formula; space group; theory; hole effective mass mh* [m₀]
FrCrMnBr6; P312; ML-r2SCAN+U+rVV10; 8.7